Values estimated by a neural network for materials that may not exist (not calculations).

Crystal; Space group; Theory; Spin-splitting coefficient αVB [eV Å]
Mg4ZrSi3F24; P1; ML-r2SCAN+SOC; 0.0591
TiPtS3; Pnma; ML-r2SCAN+SOC; 0.0000
Na2Ho2Ta2Ti4O17; P1; ML-r2SCAN+SOC; 0.0786
K12SiGe3O14; P1; ML-r2SCAN+SOC; 0.0479